Machine-learning estimates, not calculations

P21/m TaS3(10-1) on P4/mmm CoPt(100)
functional: ML-r2SCAN+rVV10
work per unit area to separate the interface into two free surfaces: 1.83 J m⁻²